Surrogate-model predictions for materials that may not exist (not calculations).

an ML model of a learned potential run on a-Ga0.92Si0.08 finished: mass density = 4.63 g/cm3
an ML model of a learned potential run on melt-quenched amorphous Ge0.13As0.2S0.67 finished: mass density = 2.62 g/cm3
an ML model of a learned potential run on melt-quenched amorphous silicon titanium oxynitride (Ti/(Si+Ti) = 0.12, N/(N+O) = 0.18) finished: mass density = 2.48 g/cm3
an ML model of a learned potential run on glassy Si0.91La0.09Ox finished: mass density = 2.53 g/cm3
an ML model of a learned potential run on amorphous As28Si6Se27Te39 finished: mass density = 4.75 g/cm3
an ML model of a learned potential run on melt-quenched amorphous La0.4Si0.37Sc0.23O1.69 finished: mass density = 4.52 g/cm3
an ML model of a learned potential run on amorphous As24Ga11Te65 finished: mass density = 5.40 g/cm3
an ML model of a learned potential run on melt-quenched amorphous Si0.62La0.34Sr0.04O1.79 finished: mass density = 3.87 g/cm3
an ML model of a learned potential run on melt-quenched amorphous Al0.54Si0.37Sc0.09O1.69 finished: mass density = 2.67 g/cm3
an ML model of a learned potential run on amorphous Si70Al22Sr8 oxynitride with 6% N finished: mass density = 2.56 g/cm3
an ML model of a learned potential run on melt-quenched amorphous Ge0.49Al0.43La0.08O1.75 finished: mass density = 3.61 g/cm3
an ML model of a learned potential run on amorphous Ge31Sb18Se51 finished: mass density = 4.86 g/cm3
an ML model of a learned potential run on melt-quenched amorphous silicon aluminum oxynitride (Al/(Si+Al) = 0.35, N/(N+O) = 0.4) finished: mass density = 2.76 g/cm3
an ML model of a learned potential run on amorphous Al47Si45Sr8 oxynitride with 23% N finished: mass density = 2.90 g/cm3
an ML model of a learned potential run on melt-quenched amorphous Si0.06As0.4Se0.54 finished: mass density = 4.03 g/cm3
an ML model of a learned potential run on melt-quenched amorphous Si0.79Sr0.12Sc0.09O1.83 finished: mass density = 2.59 g/cm3
an ML model of a learned potential run on amorphous Si83Al10S7 oxynitride with 5% N finished: mass density = 2.32 g/cm3
an ML model of a learned potential run on amorphous S70Sr30 oxynitride with 38% N finished: mass density = 3.65 g/cm3
an ML model of a learned potential run on amorphous Sb29Si12Te39Se20 finished: mass density = 5.00 g/cm3
an ML model of a learned potential run on amorphous Sb23As22Te55 finished: mass density = 5.80 g/cm3
an ML model of a learned potential run on melt-quenched amorphous Si0.05As0.24Sb0.71 finished: mass density = 5.60 g/cm3
an ML model of a learned potential run on amorphous Si43Li27Y23Ti7 oxide finished: mass density = 3.27 g/cm3
an ML model of a learned potential run on amorphous Al91La9 oxynitride with 15% N finished: mass density = 3.42 g/cm3
an ML model of a learned potential run on amorphous Ta60Mg31Y9 oxide finished: mass density = 6.09 g/cm3